Task: estimate the ML-RPBE result for Ni9TiSb2(1 1 0) [P4/mmm].
Answer: adsorption energy of OH calculated with the RPBE functional -0.9 eV

Task: estimate the ML model of the study of adsorption in HSE06+D4 (starting from r2SCAN's structures) result for TiY2O5(1 1 0) [Cmcm].
Answer: HSE06-D4 adsorption energy of OH 1.5 eV

Task: estimate the ML-r²SCAN result for Rh5Ca2AsB2(0 1 0) [Pmmm].
Answer: r²SCAN ΔE_ads(F) -2.2 eV

Task: estimate the ML-RPBE result for Cd2MgSe3(0 1 0) [Cc].
Answer: N adsorption energy (RPBE) 2.4 eV

Q: What does ML-RPBE give for the (211) surface of SrLaSn2 [P4/mmm]?
A: The N adsorption energy (RPBE) is -0.4 eV.

Q: What does an ML model of the study of adsorption in HSE06+D4 (starting from r2SCAN+rVV10's structures) give for Ti5CaN7(1 3 0) [Cmcm]?
A: The HSE06-D4 adsorption energy of H2O is -0.9 eV.

Task: estimate the ML model of the study of adsorption in HSE06 (starting from r2SCAN's structures) result for Bi2Zr6Hf(10-11) [P-62m].
Answer: N adsorption energy (HSE06) -3.3 eV

Q: What does an ML model of the study of adsorption in HSE06 (starting from r2SCAN's structures) give for MgGaCo2Te10Ru2(3 1 -2) [Cm]?
A: The H adsorption energy (HSE06) is -0.3 eV.

Task: estimate the ML model of the study of adsorption in HSE06 (starting from r2SCAN's structures) result for the (001) surface of V4Zn3Al [Pmmm].
Answer: ΔE_ads(CO) at the HSE06 level -2.0 eV

Q: What does an ML model of the study of adsorption in HSE06 (starting from r2SCAN's structures) give for RuPr3O7(1 0 0) [Amm2]?
A: The O adsorption energy (HSE06) is 2.7 eV.

Task: estimate the ML-RPBE result for the (110) surface of MgCo2Ga [Fm-3m].
Answer: H adsorption energy (RPBE) -0.8 eV

Task: estimate the ML-r²SCAN result for ZrC(1 1 1) [Fm-3m].
Answer: r²SCAN ΔE_ads(N) -1.7 eV

Task: estimate the ML-RPBE result for DySb4As4RuRh6(0 1 0) [Pm].
Answer: adsorption energy of CO calculated with the RPBE functional -1.4 eV

Task: estimate the ML-RPBE result for NbO(0 0 1) [I41md].
Answer: H adsorption energy (RPBE) -0.5 eV

Q: What does ML-r²SCAN give for the (010) surface of CaCr2O4 [Cmcm]?
A: The H2O adsorption energy using the regularized-restored SCAN (r²SCAN) functional is -1.3 eV.

Task: estimate the ML-RPBE result for TiHf6N8(3 1 1) [Fm-3m].
Answer: H adsorption energy (RPBE) -0.8 eV

Task: estimate the ML-RPBE result for CoNiAs(1 0 0) [F-43m].
Answer: adsorption energy of CH3 calculated with the RPBE functional 0.8 eV

Q: What does an ML model of the study of adsorption in HSE06 (starting from r2SCAN's structures) give for Ti3AlS6(2-1-12) [P-31c]?
A: The ΔE_ads(OH) at the HSE06 level is -0.9 eV.

Q: What does ML-RPBE give for FeMn4Ge(11-20) [P-6m2]?
A: The adsorption energy of CO calculated with the RPBE functional is -1.6 eV.

Q: What does an ML model of the study of adsorption in HSE06 (starting from r2SCAN's structures) give for Ti4GeTe8(1 1 0) [F-43m]?
A: The H adsorption energy (HSE06) is 0.1 eV.

Task: estimate the ML-BEEF-vdW, on RPBE's structures result for In8C(1 1 -2) [P2/m].
Answer: S adsorption energy (BEEF-vdW) -0.7 eV

Q: What does ML-RPBE give for Ni2AlMnC2(1 0 1) [I-42m]?
A: The H adsorption energy (RPBE) is -0.4 eV.

Task: estimate the ML-RPBE result for Mo2BC(1 1 0) [P422].
Answer: adsorption energy of OH calculated with the RPBE functional -0.4 eV

Task: estimate the ML model of the study of adsorption in HSE06 (starting from r2SCAN's structures) result for Rh14CsTe2(1 1 1) [P4/mmm].
Answer: ΔE_ads(CO) at the HSE06 level -2.2 eV